Every entry in this file is a machine-learned estimate of what the listed functional would return, not a calculated or measured result. Some random noise has been added.

With ML-predicted r2SCAN, the interfacial segregation energy (energy at the preferred interface site, taking the semiconductor interior as zero) for an extra Fe atom between lattice sites at the Si (111) face beneath a layer of La (fcc) (remark: an idealized interface) is -1.7 eV.
We consider an interstitial Ag atom at the Si (111) face beneath a layer of Zr5Si3 (remark: an idealized interface), for which the ML-predicted r2SCAN segregation energy (best interface site versus semiconductor bulk, negative values favour pile-up) is about -1.53 eV.
ML-predicted r2SCAN predicts the work of separation (relaxed separated slabs minus the joined interface, per unit area, with the impurity on its preferred side) for Ag (111) on Ca-terminated orthorhombic perovskite-type CaSnO3 (010) with 2.1e14 N atoms per square centimetre where the two meet (remark: not checked against measurements) to be about 0.7 J/m2.
For C on O's site next to interstitial N in rutile GeO2 (P42/mnm), the pair binding energy (neutral defects, positive = bound) expected from ML-predicted HSE06 is 3.8 eV.
The entry for Ta (110) on FeB-type TiB (101) with C at a dose of 2.9e14 cm^-2 where the two meet (remark: not checked against measurements) records the ML-predicted r2SCAN work of separation (relaxed separated slabs minus the joined interface, per unit area, with the impurity on its preferred side) as 4.8 J/m2.
We report the ML-predicted r2SCAN relaxed work of separation for TiN (001) deposited over a sheet density of 3.8e14 H atoms per cm² on CuAl2-type Ni2B (101) (remark: not checked against measurements) as about 1.3 J/m2.
Checked the ML-predicted r2SCAN work of separation (relaxed separated slabs minus the joined interface, per unit area, with the impurity on its preferred side) for Ir (111) bonded to Pt-terminated delafossite-type PtCoO2 (0001) with Cl at 0.86 monolayer coverage in between (remark: not checked against measurements) and got 0.9 J/m2.
For a system consisting of interstitial Zr at the interface between ScNiGa2 and Si (100) (remark: an idealized interface), the ML-predicted r2SCAN segregation energy (energy change on moving the dopant from inside the semiconductor to its most stable interface site) is about -2.4 eV.
Note that the ML-predicted r2SCAN best-site segregation energy (interface minus semiconductor interior) for substitutional Bi at the interface between Sr (fcc) and SiGe (100) (remark: an idealized interface) is -1.9 eV.
